Machine-learning estimates, not calculations

Crystal	Symmetry	System	Functional	Remark	Result
wurtzite GaN	P63mc	Cu_Ga-Sn_Ga pair	estimated HSE06	shallow levels aren't counted	thermodynamic charge transition level (+1/0) from the valence band 0.29 eV
α-Al2O3	-	empty Al lattice site paired with substitutional Li on the Al site at nearest-neighbour distance	estimated HSE06	shallow levels aren't counted	ε(+3/+2) above the valence band maximum 0.08 eV
monoclinic HfO2	P21/c	O_Hf-V_Hf complex	ML-estimated HSE06	shallow levels aren't counted	E(+1/0) − E_VBM 1.3 eV
wurtzite AlN	-	P on N's site next to interstitial Na	ML-estimated HSE06	shallow levels aren't counted	energy of the +3/+2 transition above the valence band top 0.07 eV
diamond cubic Si	Fd-3m	interstitial Fe as a nearest neighbour of the N-on-Si substitution	ML-predicted HSE06	shallow levels aren't counted	(+1/0) level measured from the valence band maximum 0.44 eV
bulk 2H-WS2	-	Ge occupying one W site paired with Se on the S sublattice at nearest-neighbour distance	ML-estimated HSE06	shallow levels aren't counted	ε(-1/-2) referenced to the valence band edge 0.69 eV
beta-Ga2O3	-	N on the O sublattice adjacent to an interstitial O atom	ML-HSE06	shallow levels aren't counted	transition level for +1/0 relative to the VBM 2.22 eV
hafnon, HfSiO4	-	N_O-Ni_Hf complex	surrogate HSE06	shallow levels aren't counted	energy of the -1/-2 transition above the valence band top 2.88 eV